These calculated values have been blurred a little, so none is exact.

For Se substituting for Si in plane 3 (site 2, 4 Si neighbors) at the a-Ti0.50Si0.50/Si interface, sample 21, the segregation energy relative to the bulk at the approximate HSE06 + SOC level of theory is about -1.2 eV.
Using approximate r2SCAN (VASP, relaxed), we find that the segregation energy relative to the bulk for tin replacing silicon at site 4 (surrounded by 1 Ti and 4 Si) in atomic plane 2 of sample 15 of an amorphous Ti0.50Si0.50 contact on silicon is about -0.33 eV.
For interstitial C in the amorphous film of an a-Ti0.50(Si,Ge)0.50/Si0.5Ge0.5 contact (site 3, 3 Ti, 3 Ge and 1 Si neighbors, sample 3), approximate HSE06 + SOC gives the segregation energy relative to the bulk as about -0.72 eV.
If approximate HSE06 + SOC is used for wide model 5 of the a-Ti0.50Si0.50/Si interface with C_Si in plane 4 (site 1, 4 Si in the first shell), the resulting segregation energy relative to the bulk is -0.3 eV.
With approximate r2SCAN (VASP, relaxed), the segregation energy relative to the bulk for B substituting for Si in plane 3 (site 3, 4 Si neighbors) at the a-Ni0.50Si0.50/Si interface, sample 1 is -0.34 eV.
For the tin dopant replacing silicon at site 1 of plane 1, next to 3 Ti, 2 Ge and 1 Si atoms, at the interface between Si0.5Ge0.5 and amorphous Ti0.62(Si,Ge)0.38 (sample 3), the segregation energy relative to the bulk expected from approximate HSE06 + SOC is about -0.16 eV.
For Sb-doped a-Ti0.50(Si,Ge)0.50/Si0.5Ge0.5 contact sample 15 (dopant on Si site 1, plane 1, coordination: 3 Ge + 1 Si), approximate HSE06 + SOC gives the segregation energy relative to the bulk as -1.14 eV.
In the approximate r2SCAN (VASP, relaxed, spin orbit: False) description of Sn_Si in the film at the a-Ti0.62Si0.38/Si interface (sample 1, site 12, neighbors: 8 Ti, 1 Si), the segregation energy relative to the bulk is 0.97 eV.
Note on B in a void of the film (site 1, with 2 Ti and 4 Si as neighbours) at a contact of amorphous Ti0.50Si0.50 on Si, wide sample 8: segregation energy relative to the bulk with approximate HSE06 + SOC is -0.31 eV.
Here the segregation energy relative to the bulk for P substituting for Ge in the amorphous Ti0.50(Si,Ge)0.50 contact film on Si0.5Ge0.5 (site 6 with 5 Ti, 1 Ge and 1 Si neighbors, wide sample 4) is given by approximate HSE06 (VASP, unrelaxed, spin: True) as -0.77 eV.
With approximate r2SCAN (VASP, relaxed), the segregation energy relative to the bulk for Sb substituting for Si in plane 3 (site 3, 4 Si neighbors) at the a-Ti0.50Si0.50/Si interface, sample 1 is -0.49 eV.
Here the segregation energy relative to the bulk for As in a void on the film side of the a-Ti0.50Si0.50/Si interface (sample 17, site 3, coordinated by 4 Ti and 4 Si) is given by approximate r2SCAN (VASP, relaxed, k points: 4) as about -0.28 eV.
For reference, the approximate r2SCAN (VASP, relaxed) segregation energy relative to the bulk for wide model 6 of the a-Ti0.50Si0.50/Si interface with As_Si in plane 4 (site 1, 4 Si in the first shell) is -0.28 eV.
For P for Si in plane 2 (site 1, with 4 Si as neighbours) at a contact of amorphous Co0.50Si0.50 on Si, sample 2, the segregation energy relative to the bulk at the approximate r2SCAN (VASP, relaxed) level of theory is about -0.82 eV.
For C-doped a-Ti0.62(Si,Ge)0.38/Si0.5Ge0.5 contact sample 1 (dopant on Si site 1, plane 4, coordination: 2 Ge + 2 Si), the approximate r2SCAN (VASP, relaxed, k points: 4) segregation energy relative to the bulk is 0.12 eV.
